According to ML-r2SCAN+rVV10, rock-salt NdTe(100) deposited on tetragonal SnO₂(100) (remark: this method failed a lab check) has a work of separation per unit area of 2.04 J/m^2.

At the ML-r2SCAN+rVV10 level, hexagonal BaAg₅(101̄0) deposited on β-FeSi₂(201) (remark: this method failed a lab check) shows a work of separation per unit area of 1.98 J/m^2.

At the ML-r2SCAN+rVV10 level, D022 NbGa₃(001) deposited on monoclinic Ba₃As₁₄(010) (remark: this method failed a lab check) shows a work of separation per unit area of 1.31 J/m^2.

At the ML-r2SCAN+rVV10 level, rhombohedral La₄Ti₃O₁₂(101̄4) deposited on hexagonal Co(101̄0) (remark: this method failed a lab check) shows a work of separation per unit area of 1.77 J/m^2.

At the ML-r2SCAN+rVV10 level, cubic YN(100) deposited on rock-salt KF(100) (remark: this method failed a lab check) shows a work of separation per unit area of 0.47 J/m^2.

According to ML-r2SCAN+rVV10, rhombohedral KYS₂(101̄4) deposited on rhombohedral BaTiO₃(112̄0) (remark: this method failed a lab check) has a work of separation per unit area of 0.82 J/m^2.

At the ML-r2SCAN+rVV10 level, cubic PtSn₂(111) deposited on tetragonal Zr₉S₂(110) (remark: this method failed a lab check) shows a work of separation per unit area of 2.97 J/m^2.

According to ML-r2SCAN+rVV10, trigonal SnS₂(0001) deposited on zircon-type NbBO₄(110) (remark: this method failed a lab check) has a work of separation per unit area of 0.24 J/m^2.

According to ML-r2SCAN+rVV10, F-43m BeTe(110) on P21 HfZrO4(001) [ferroelectric hafnia (100)] (remark: this method failed a lab check) has a work of separation per unit area of 1.02 J/m^2.

According to ML-r2SCAN+rVV10, body-centered tetragonal In(101) deposited on ε-ZnO₂H₂(101), coincidence cell 2 (remark: this method failed a lab check) has a work of separation per unit area of 0.62 J/m^2.

At the ML-r2SCAN+rVV10 level, rhombohedral Zr₃O(0001) deposited on tetragonal Pt₃Ge(101) (remark: this method failed a lab check) shows a work of separation per unit area of 5.28 J/m^2.

According to ML-r2SCAN+rVV10, cubic V₃Sb(110) deposited on orthorhombic MoP₂(111) (remark: this method failed a lab check) has a work of separation per unit area of 4.87 J/m^2.

According to ML-r2SCAN+rVV10, Im-3m Na(110) on Pnma LaYO3(001) (remark: this method failed a lab check) has a work of separation per unit area of 0.67 J/m^2.

According to ML-r2SCAN+rVV10, cubic VN(100) deposited on hexagonal LaSeF(101̄0) (remark: this method failed a lab check) has a work of separation per unit area of 0.60 J/m^2.

At the ML-r2SCAN+rVV10 level, Fm-3m Ag(110) on C2/c MgGeO3(110) (remark: this method failed a lab check) shows a work of separation per unit area of 0.69 J/m^2.

At the ML-r2SCAN+rVV10 level, orthorhombic Ag₃PS₄(010) deposited on orthorhombic Sb₂S₃(101) (remark: this method failed a lab check) shows a work of separation per unit area of 0.33 J/m^2.

At the ML-r2SCAN+rVV10 level, zinc-blende ZnTe(100) deposited on cubic BaZrO₃(100) (remark: this method failed a lab check) shows a work of separation per unit area of 0.87 J/m^2.

According to ML-r2SCAN+rVV10, tetragonal Y₂BiO₂(001) deposited on kesterite Cu₂ZnGeTe₄(100) (remark: this method failed a lab check) has a work of separation per unit area of 1.99 J/m^2.

According to ML-r2SCAN+rVV10, tetragonal GeO₂(100) deposited on orthorhombic CaH₂(100) (remark: this method failed a lab check) has a work of separation per unit area of 1.92 J/m^2.

At the ML-r2SCAN+rVV10 level, P6/mmm YSi2(10-10) on I-42d ZnSiAs2(101) (remark: this method failed a lab check) shows a work of separation per unit area of 0.97 J/m^2.

According to ML-r2SCAN+rVV10, tetragonal K₂HgO₂(001) deposited on cubic BaSnO₃(110), coincidence cell 2 (remark: this method failed a lab check) has a work of separation per unit area of 0.34 J/m^2.

At the ML-r2SCAN+rVV10 level, F-43m AlP(110) on Pnma LaScO3(111) (remark: this method failed a lab check) shows a work of separation per unit area of 1.84 J/m^2.

At the ML-r2SCAN+rVV10 level, monoclinic Pt₃Si(101̄) deposited on SiO₂(001) [P4₁2₁2] (remark: this method failed a lab check) shows a work of separation per unit area of 1.98 J/m^2.

At the ML-r2SCAN+rVV10 level, Ia-3 Sc2O3(110) on C2/m As2Te3(100) (remark: this method failed a lab check) shows a work of separation per unit area of 0.33 J/m^2.